Estimates for ideal, clean interfaces

compound; functional; remark; work of separation [J/m²]
P42/mnm RuO2(100) on Pm-3n Cr3Si(100); estimated r²SCAN+rVV10; -; 4.79
NbIr(101) grown on Bi2Ru2O7(111); estimated r²SCAN+rVV10; -; 3.24
AgMg(110) on a Hf-terminated SrHfO3(010) substrate; estimated r²SCAN+rVV10; this method failed a lab check: a work of adhesion's change between two substrates; 1.07
Ta2GaC(0001) grown on MgPd(110); estimated r²SCAN+rVV10; -; 3.5
Pm-3m ErMg(110) on P2/c ScNbO4(110); estimated r²SCAN+rVV10; this method failed a lab check: work of separation; 2.18
Al(111) on a WB(112) substrate; estimated r²SCAN+rVV10; this method has passed no lab check, and failed one on pairs that react; 2.93
P-3m1 Zr5Te6(10-10) on P63/mmc Zn(0001); estimated r²SCAN+rVV10; -; 0.72
ZrH2(112) grown on PbF2(110); estimated r²SCAN+rVV10; this method failed a lab check: work of separation; 1.25